## a-Ti$_{0.42}$Si$_{0.35}$Zr$_{0.23}$O$_x$
ML-r2SCAN+rVV10 results
remark: a learned potential made the glass
Young's modulus (Y): 95 GPa

## amorphous Si77P19Li4 oxide
ML-r2SCAN+rVV10 results
remark: a learned potential made the glass
formation energy: -2.81 eV per atom

## RuO$_2$ deposited on AlN (000$\bar{1}$)
ML-r2SCAN with HSE06 band edges results
remark: this method failed a lab check
E$_c$ − E$_F$ at the interface: 4.11 eV

## orthorhombic ScIr$_6$Ga$_5$ in Immm, #71
ML-r²SCAN results
shear modulus: 81 GPa

## Au13Ga5 in C2/m, (30-1) surface
ML-r²SCAN results
work function φ: 4.80 eV

## tetragonal SnO$_2$ in P4$_2$/mnm, #136, In$_{Sn}$
ML-PBE0 results
remark: further charges may be stable
donor level (1+/0) above E$_v$: 0.47 eV

## Re (10$\bar{1}$0) on top of InP (110)
ML-r2SCAN+rVV10 with HSE06 band edges results
remark: this method failed a lab check
E$_c$ − E$_F$ at the interface: 0.26 eV

## cubic Fr$_2$KYF$_6$ in Fm$\bar{3}$m, #225
ML-HSE06 results
estimated electronic band gap: 8.31 eV

## rhombohedral PbBi$_2$F$_4$(0001) surface in R$\bar{3}$m, #166, from the bulk band edges
ML-r2SCAN+rVV10 results
E$_{vac}$ − E$_{VBM}$: 4.85 eV

## 1L-α-In$_2$Se$_3$ (octahedral In down) on a 1T-TaS$_2$ electrode
ML-r2SCAN+rVV10 with HSE06 band edges results
remark: this method failed a lab check
E$_c$ − E$_F$ at the interface: 0.01 eV

## amorphous silicon aluminum yttrium titanium oxynitride (Si$_{0.65}$Al$_{0.16}$Y$_{0.11}$Ti$_{0.08}$O$_{1.729}$N$_{0.091}$)
ML-r²SCAN results
remark: a learned potential made the glass
formation energy: -2.94 eV per atom

## tetragonal Fr$_3$Cu$_2$Br$_6$ in I4/mmm, #139
ML-r²SCAN results
shear modulus: 7.9 GPa

## orthorhombic CdGaO(BO3) in #37, O vacancy
an ML model of the study of a defect (r2SCAN, against HSE06's band edges, with one trapped carrier's self-interaction removed) results
remark: further charges may be stable
defect formation energy at mid-gap under the most favorable growth conditions: 0.77 eV

## LuCoO3 in Pnma, (111) surface
ML-r2SCAN+U results
E$_{vac}$ − E$_{VBM}$: 5.82 eV

## tetragonal ScVO$_4$ in I4$_1$/amd, #141, Mn$_{Sc}$
ML-HSE06 results
remark: further charges may be stable
donor level (1+/0) above E$_v$: 0.94 eV

## In$_{0.5}$Al$_{0.125}$Ga$_{0.375}$As/In$_{0.5}$Al$_{0.5}$As$_{0.0625}$P$_{0.9375}$ interface, coherently strained to (001)-oriented GaAs
ML-HSE06+SOC results
remark: this method failed a lab check
conduction band offset (In$_{0.5}$Al$_{0.5}$As$_{0.0625}$P$_{0.9375}$ relative to In$_{0.5}$Al$_{0.125}$Ga$_{0.375}$As): 0.42 eV

## tetragonal NaLiRa$_2$Lu$_2$Si$_2$O$_8$F$_4$(001) surface in I4$_1$/acd, #142
ML-r²SCAN results
γ$_{surf}$: 0.82 J/m^2

## cubic Nd$_2$Hf$_2$O$_7$(110) surface in Fd$\bar{3}$m, #227
ML-r²SCAN results
remark: 4f levels left out
E$_{vac}$ − E$_{VBM}$: 5.38 eV

## amorphous Al59Si41 oxynitride with 25% N
ML-r2SCAN+rVV10 results
remark: a learned potential made the glass
Young's modulus (Y): 151 GPa

## Ni3Au6Se4S8 in P4/mmm
ML-HSE06 results
estimated electronic band gap: 0.25 eV

## Al$_{0.6}$Zr$_{0.4}$O$_{1.46}$N$_{0.16}$/4H-SiC
ML-r2SCAN with hybrid band edges results
remark: a learned potential made the glass; this method failed a lab check
electron tunneling barrier: 0.64 eV

## crystalline Co$_3$W/Al$_2$O$_3$
ML-r²SCAN results
remark: a learned potential made the glass
unrelaxed work of separation: 2.09 J/m^2

## tetragonal LaAuOS in I4/mmm, #139
ML-HSE06 results
optical permittivity ε$_{opt}$: 6.64

## SnGe2Si in I-42d, (312) surface
ML-RPBE results
DFT-RPBE adsorption energy E$_{ads}$ of C: 3.22 eV